These calculated values have been blurred a little, so none is exact.

As for Sn for Si in plane 4 (site 2, with 4 Si as neighbours) at a contact of amorphous Ti0.33(Si,Ge)0.67 on Si0.5Ge0.5, sample 3, the ΔSBH for electrons with approximate r2SCAN (VASP, relaxed, spin orbit: False) comes out at -0.10 eV.
The complex binding energy (neutral pair from neutral constituents, energy released on pairing) that approximate HSE assigns to a Hf–vacancy defect pair (HfAl–VAl) in rhombohedral perovskite AlLaO₃ is 3.97 eV.
When Ga on Al's site next to Hf on Al's site in α-Al2O3 (R-3c) is treated with approximate r²SCAN, the relative energy of the most stable configuration found at 3.85 Å separation (q = +1, closest pair set to zero) is about 0.22 eV.
Q: What is the approximate HSE metastable charge-state transition level (0/-1) under the CBM for a F–Mg defect pair (FO–MgTi) in anatase O₂Ti (I4₁/amd)? A: 3.25 eV.
Note that the approximate r2SCAN+rVV10 with HSE06 band edges conduction-band edge of MoTeSe above that of PtTeS for a MoTeSe/PtTeS van der Waals heterostructure is 0.94 eV.
The approximate r²SCAN result for the metastable charge-state transition level (+1/0) referenced to the VBM of a Sr–Sr defect pair (SrHf–SrHf) in ferroelectric orthorhombic HfO₂ is 0.05 eV.
The predicted E_seg per defect for the iridium Σ11(113) boundary hosting oxygen in interstitial void no. 1, using approximate r2SCAN (Ansatz, on a learned potential's structure, mesh ang: 24), is about -1.9 eV.
Here the upper limit on E_mig for 3D diffusion for Mnᵢ diffusion in rutile O₂Sn (P4₂/mnm, doubly positive, unpaired electrons: 5) is given by approximate r²SCAN as about 2.12 eV.
With the approximate HSE functional, the highest transition-state energy among solute hops for S migration by the vacancy mechanism in AlAs (F-43m, zinc-blende, on As's site, paired with a vacancy of As, charge -2) works out to 2.5 eV.
According to approximate r2SCAN+rVV10 with HSE06 band edges, the valence-band edge of In₂Se₃-oct above that of arsenene for arsenene on In2Se3-oct (remark: this method failed a lab check: barrier for holes) equals -1.46 eV.
Estimated complex binding energy (neutral pair from neutral constituents, energy released on pairing) for Al on Zn's site next to Mg on Zn's site in InGaZnO4 (P2/m, an ordered alloy) (approximate HSE): 0.09 eV.
Here the conduction-band edge of In₀.₁₂₅Al₀.₈₇₅N above that of In₀.₀₆₂₅Ga₀.₉₃₇₅N for the junction between In₀.₀₆₂₅Ga₀.₉₃₇₅N and In₀.₁₂₅Al₀.₈₇₅N grown on GaN(0001) is given by approximate HSE06 with spin–orbit coupling as 0.72 eV.
Approximate HSE06 with spin–orbit coupling ΔSBH for electrons for P for Si in plane 5 (site 3, with 4 Si as neighbours) at a contact of amorphous Ti0.50Si0.50 on Si, wide sample 3: about -0.34 eV.
Note on Si in place of Ga or In at the interface of In0.25Ga0.75As on GaAs(001) (1.56×10¹⁴ per cm²): dopant energy at the interface relative to that in bulk In₀.₂₅Ga₀.₇₅As with approximate r²SCAN is about 0.02 eV.
Result for indium substituted for germanium or silicon at the interface of Ge grown on Si(001) (sheet concentration of 1.69×10¹⁴ atoms/cm²), approximate r²SCAN level, energy change on moving the impurity from bulk silicon to the interface: -0.49 eV.
